ML estimates for materials that may not exist (not first-principles results):

interface of AlSb0.1875As0.8125 with Ga0.25In0.75P, strained to InP (001)
functional: ML-HSE06 + spin-orbit coupling
remark: this method failed a lab check
electron barrier from the first layer into the second: -0.33 eV

interface between crystalline Pb3HfCd4 and Al2O3
functional: ML-r2SCAN
remark: a learned potential made the glass; this method failed a lab check
effective work function: 3.94 eV

cubic elemental iron in No. 229, dilute limit of Mn doping
functional: ML-r2SCAN
heat of solution from its element: 0.23 eV

film of Mg0.8Nb0.2O1.11N0.12 on single-layer MoS2
functional: ML-r2SCAN with hybrid band edges
remark: a learned potential made the glass; this method failed a lab check
electron barrier: 2.61 eV

Bi in R-3m, dilute Ga solute
functional: ML-r2SCAN+rVV10
heat of solution from its element: 0.59 eV

Fm-3m LiBr (100)/P-4m2 AlInAs2 (001) [zincblende (100)] junction
functional: ML-r2SCAN+rVV10 with HSE06 band edges
valence offset (film less substrate): -2.60 eV

monoclinic NbNa2Br4F2 in No. 12
functional: ML-r2SCAN+rVV10
hole mass: 20.9 m_e

amorphous Si–Sc–Zr–O–N (23.9 at.% Si, 8.8 at.% Sc, 4 at.% Zr, 51.2 at.% O and 12 at.% N)
functional: ML-r2SCAN
remark: a learned potential made the glass
formation energy: -2.74 eV/atom

rhombohedral CoNa6Cl8 in No. 166, evaluated at temperature T = 300 K
functional: ML-r2SCAN+U
isotopically pure lattice thermal conductivity: 1.32 W/(m K)

monoclinic Au8Al4Sc3Zr3 in No. 12
functional: ML-r2SCAN
plasma frequency: 2.74 eV

amorphous Zn43Sn30In21Ga6 oxide
functional: ML-r2SCAN+rVV10
remark: a learned potential made the glass
density: 6.28 g/cm³

Ag (001) on V-terminated V3Si (001) (A15 structure)
functional: ML-r2SCAN+rVV10
remark: this method failed a lab check
work of separation: 2.60 J/m²